S on the Ge site (S_{Ge}) in NiGeS3 (P2_1/c, no. 14) was studied in ML-r2SCAN+rVV10 with HSE06 band edges (remark: further charges may be stable), where its transition level above valence band (0/-1) equals 1.59 eV.
Mg incorporated on the As sublattice (Mg_{As}) in silicon arsenide (R3m, no. 160) was studied in ML-r2SCAN+rVV10 with HSE06 band edges (remark: further charges may be stable), where its transition level above valence band (0/-1) equals 0.28 eV.
Within ML-r2SCAN+rVV10 with HSE06 band edges, Se on As's site in As2Se3 (P-1) (remark: further charges may be stable) is found to have a transition level above valence band (0/-1) of 0.85 eV.
Within ML-HSE, O incorporated on the P sublattice (O_{P}) in Ba2In5P5 (Pnma, no. 62) (remark: further charges may be stable) is found to have a transition level above valence band (0/-1) of 0.56 eV.
Within ML-r2SCAN with HSE06 band edges, O incorporated on the F sublattice (O_{F}) in zinc hexafluorostannate (R-3, no. 148) (remark: further charges may be stable) is found to have a transition level above valence band (0/-1) of 4.04 eV.
Within ML-r2SCAN with HSE06 band edges, N incorporated on the O sublattice (N_{O}) in magnesium carbonate (R-3c, no. 167) (remark: further charges may be stable) is found to have a transition level above valence band (0/-1) of 3.62 eV.
Within ML-r2SCAN with HSE06 band edges, Co incorporated on the Zn sublattice (Co_{Zn}) in CsZn2AlS4 (I-42m, no. 121) (remark: further charges may be stable) is found to have a transition level above valence band (0/-1) of 3.06 eV.
C on S's site in CuPt2S4 (P2/m) was studied in ML-r2SCAN with HSE06 band edges (remark: further charges may be stable), where its transition level above valence band (0/-1) equals 0.32 eV.
Within ML-r2SCAN with HSE06 band edges, Fe on Sr's site in SrFe2O4 (P-1) (remark: further charges may be stable) is found to have a transition level above valence band (0/-1) of 3.30 eV.
F incorporated on the S sublattice (F_{S}) in copper zinc silicon sulfide (Pmn2_1, no. 31) was studied in ML-DD-RSH-CAM (remark: further charges may be stable), where its transition level above valence band (0/-1) equals 2.42 eV.
Within ML-r2SCAN with HSE06 band edges, Bi incorporated on the O sublattice (Bi_{O}) in NdNb3O9 (C2/m, no. 12) (remark: further charges may be stable; 4f levels left out) is found to have a transition level above valence band (0/-1) of 2.96 eV.
Within ML-r2SCAN with HSE06 band edges, N incorporated on the O sublattice (N_{O}) in Ca4Ta2O9 (P2_1/c, no. 14) (remark: further charges may be stable) is found to have a transition level above valence band (0/-1) of 2.13 eV.
Within ML-HSE, Mg incorporated on the Bi sublattice (Mg_{Bi}) in LaBi3Se6 (P2_1/m, no. 11) (remark: further charges may be stable) is found to have a transition level above valence band (0/-1) of 0.07 eV.
B incorporated on the P sublattice (B_{P}) in Ba3P4 (Fdd2, no. 43) was studied in ML-DD-RSH-CAM (remark: further charges may be stable), where its transition level above valence band (0/-1) equals 1.18 eV.
A Se-site vacancy (V_{Se}) in NaLiZnSe2 (P3m1, no. 156) was studied in ML-r2SCAN+rVV10 with HSE06 band edges (remark: further charges may be stable), where its transition level above valence band (0/-1) equals 2.36 eV.
N incorporated on the Se sublattice (N_{Se}) in indium monoselenide (R3m, no. 160) was studied in ML-r2SCAN+rVV10 with HSE06 band edges (remark: further charges may be stable), where its transition level above valence band (0/-1) equals 0.26 eV.
Pt incorporated on the Al sublattice (Pt_{Al}) in α-LiAlSi2O6 was studied in ML-HSE (remark: further charges may be stable), where its transition level above valence band (0/-1) equals 4.84 eV.
Within ML-HSE, a Ba-site vacancy (V_{Ba}) in BaAg2SnTeS3 (P1, no. 1) (remark: further charges may be stable) is found to have a transition level above valence band (0/-1) of 0.04 eV.
Within ML-r2SCAN with HSE06 band edges, C incorporated on the O sublattice (C_{O}) in lutetium pyrogermanate (C2/m, no. 12) (remark: further charges may be stable) is found to have a transition level above valence band (0/-1) of 3.51 eV.
Within ML-DD-RSH-CAM, O on As's site in Ba2Mg2As3 (C2/m) (remark: further charges may be stable) is found to have a transition level above valence band (0/-1) of 0.94 eV.
Within ML-DD-RSH-CAM, Ni incorporated on the Zn sublattice (Ni_{Zn}) in zinc pyroarsenate (C2/c, no. 15) (remark: further charges may be stable) is found to have a transition level above valence band (0/-1) of 5.95 eV.
Within ML-r2SCAN with HSE06 band edges, Li on Ca's site in CaSiO3 (P-1) (remark: further charges may be stable) is found to have a transition level above valence band (0/-1) of 1.73 eV.
Within ML-r2SCAN with HSE06 band edges, Zr incorporated on the Hf sublattice (Zr_{Hf}) in o-hafnia (Pca2_1, no. 29) (remark: further charges may be stable) is found to have a transition level above valence band (0/-1) of 5.60 eV.
A F-site vacancy (V_{F}) in MgSeF6 (P2_1/c, no. 14) was studied in ML-r2SCAN with HSE06 band edges (remark: further charges may be stable), where its transition level above valence band (0/-1) equals 4.52 eV.
Within ML-DD-RSH-CAM, Nb on W's site in Ca3WN4 (Pmn21) (remark: further charges may be stable) is found to have a transition level above valence band (0/-1) of 1.32 eV.
Within ML-HSE, Pt on Zn's site in Ag2ZnSiTe4 (I-4) (remark: further charges may be stable) is found to have a transition level above valence band (0/-1) of 0.75 eV.
Within ML-DD-RSH-CAM, Ge vacancy in Ga6Ge5 (R-3c) (remark: further charges may be stable) is found to have a transition level above valence band (0/-1) of 0.18 eV.
Within ML-HSE, I incorporated on the Se sublattice (I_{Se}) in CsAs2Se3 (Pnma, no. 62) (remark: further charges may be stable) is found to have a transition level above valence band (0/-1) of 1.43 eV.
Li on Mg's site in MgZn3Se4 (P-43m) was studied in ML-HSE (remark: further charges may be stable), where its transition level above valence band (0/-1) equals 0.26 eV.
Within ML-r2SCAN with HSE06 band edges, N incorporated on the S sublattice (N_{S}) in sodium antimony disulfide (C2/c, no. 15) (remark: further charges may be stable) is found to have a transition level above valence band (0/-1) of 0.06 eV.
Within ML-HSE, Dy incorporated on the Zn sublattice (Dy_{Zn}) in BeZnSi2As4 (I-4, no. 82) (remark: further charges may be stable; 4f levels left out) is found to have a transition level above valence band (0/-1) of 1.73 eV.
Ca on S's site in Ca2SnS3 (P-3m1) was studied in ML-DD-RSH-CAM (remark: further charges may be stable), where its transition level above valence band (0/-1) equals 1.66 eV.